ML estimates:

Y$_4$NiCr$_3$O$_{12}$ (space group P$\bar{1}$, #2), at 300 kelvin
functional: ML-r²SCAN+U
isotope-pure lattice thermal conductivity (LTC): 7.0 W m⁻¹ K⁻¹

strontium magnesium disilicate (Sr$_2$MgSi$_2$O$_7$) (space group P2$_1$/c, #14), at 300 kelvin
functional: ML-r2SCAN
isotope-pure lattice thermal conductivity (LTC): 2.46 W m⁻¹ K⁻¹

Mg$_3$ZnSn$_2$Se$_8$ (space group I$\bar{4}$2m, #121), at 300 kelvin
functional: ML-r2SCAN
isotope-pure lattice thermal conductivity (LTC): 4.4 W m⁻¹ K⁻¹

Sc3AsS3 (space group P63/m), at 300 K
functional: ML-r²SCAN+rVV10
isotope-pure lattice thermal conductivity (LTC): 4.8 W m⁻¹ K⁻¹

Cr$_2$VO$_5$ (space group I4$_1$/amd, #141), at 300 kelvin
functional: ML-r²SCAN+U
isotope-pure lattice thermal conductivity (LTC): 15.6 W m⁻¹ K⁻¹

Zr$_3$BN$_5$ (space group P2$_1$3, #198), temperature: 300
functional: ML-r2SCAN
directionally averaged lattice thermal conductivity κ$_l$ at room temperature for a monoisotopic composition (Peierls–Boltzmann equation, r2SCAN): 5.2 W m⁻¹ K⁻¹

Ba3AlGa2Au9S12 (space group P-4), at 300 K
functional: ML-r2SCAN
isotope-pure lattice thermal conductivity (LTC): 0.64 W m⁻¹ K⁻¹

NaMg$_5$ScBe$_2$Te$_9$ (space group Imm2, #44)
functional: ML-r²SCAN+rVV10
directionally averaged lattice thermal conductivity κ$_l$ at room temperature for a monoisotopic composition (Peierls–Boltzmann equation, r2SCAN): 2.95 W m⁻¹ K⁻¹

In$_2$Ga$_2$Ge$_2$SeS (space group I$\bar{4}$2d, #122), temperature: 300
functional: ML-r²SCAN+rVV10
directionally averaged lattice thermal conductivity κ$_l$ at room temperature for a monoisotopic composition (Peierls–Boltzmann equation, r2SCAN): 7.9 W m⁻¹ K⁻¹

Cd$_3$Mn$_2$Te$_5$ (space group I$\bar{4}$m2, #119), at 300 kelvin
functional: ML-r²SCAN+rVV10
isotope-pure lattice thermal conductivity (LTC): 3.8 W m⁻¹ K⁻¹

BiSeBr (space group Pnma), at 300 K
functional: ML-r²SCAN+rVV10
isotope-pure lattice thermal conductivity (LTC): 1.06 W m⁻¹ K⁻¹

Ag$_2$BeSiS$_4$ (space group I$\bar{4}$2m, #121), at 300 kelvin
functional: ML-r2SCAN
isotope-pure lattice thermal conductivity (LTC): 1.72 W m⁻¹ K⁻¹

Cu$_2$MgSiS$_4$ (space group I$\bar{4}$2m, #121), at 300 kelvin
functional: ML-r2SCAN
isotope-pure lattice thermal conductivity (LTC): 6.1 W m⁻¹ K⁻¹

Fr3Mn2O8 (space group Pmm2), at 300 K
functional: ML-r²SCAN+U
isotope-pure lattice thermal conductivity (LTC): 0.60 W m⁻¹ K⁻¹

AgScCr$_4$S$_8$ (space group F$\bar{4}$3m, #216), at 300 kelvin
functional: ML-r2SCAN
isotope-pure lattice thermal conductivity (LTC): 6.8 W m⁻¹ K⁻¹

CsRbAsP$_2$ (space group Fmmm, #69), at 300 kelvin
functional: ML-r²SCAN+rVV10
isotope-pure lattice thermal conductivity (LTC): 0.63 W m⁻¹ K⁻¹